Rough figures, taken from calculations and perturbed at random.

The short answer is that the approximate PBE0 (0/+1) charge transition level above the VBM for H in an interstitial position next to a vacancy on the La sublattice in rhombohedral perovskite lanthanum aluminium oxide (remark: the host may rearrange around v_La–H_i(+1); the host may rearrange around v_La–H_i(0)) is about 0.83 eV.
Property: (−4/−2) charge transition level above the VBM; system: a zirconium–oxygen divacancy in zirconium(IV) silicate (ZrSiO4) (I41/amd) (remark: v_O–v_Zr(-4) may not be converged); approximate HSE06 value: 4.5 eV.
For a system consisting of C in an interstitial position next to a substitutional S impurity in elemental silicon (Si) (remark: S_Si–C_i(0) can rearrange into a lower defect; S_Si–C_i(0) has rearranged away from the named sites; S_Si–C_i can rearrange into a lower defect), the approximate r²SCAN (0/+1) charge transition level above the VBM is about 0.2 eV.
The approximate r²SCAN prediction for the (0/+1) charge transition level above the VBM of N on O's site next to Sc on Hf's site in HfZrO4 (Pc, an ordered alloy) is 1.7 eV.
The table lists the approximate HSE06 (0/+1) charge transition level above the VBM for a vacancy of Ge next to interstitial H in zinc-blende SiGe (F-43m, an ordered alloy) (remark: v_Ge–H_i(+1) can rearrange into a lower defect; v_Ge–H_i(0) can rearrange into a lower defect; at or just beyond a band edge in HSE06) as about -0.27 eV.
As for P replacing N next to F replacing N in gallium mononitride (GaN), the (0/+2) charge transition level above the VBM with approximate HSE06 comes out at 2.45 eV.
Entry for F on O's site next to P on Si's site in alpha-quartz SiO2 (P3221): approximate HSE06 (−2/0) charge transition level above the VBM = about 7.31 eV.
The entry for S replacing N next to S replacing N in aluminium nitride (AlN) records the approximate r²SCAN (0/+1) charge transition level above the VBM as about 4.3 eV.
